# Output of a DFT surrogate for possibly hypothetical materials (not calculations)

platinum ditelluride monolayer contacted by indium(101); ML-r²SCAN+rVV10 with HSE06 band edges (remark: this method failed a lab check); Φ$_{Bn}$ 0.60 eV
(11$\bar{2}$0)-oriented Nd$_3$FeTlSe$_7$ surface (P6$_3$, no. 173), from the bulk band edges; ML-HSE06 (remark: 4f levels left out); ionisation energy 4.58 eV
SrAl2SiC (Cmcm); ML-PBEsol; room-temperature resistivity 50 micro-ohm cm
La3Al2Cu5Si4 (I4/mmm); ML-r2SCAN; K$_0$ 101 GPa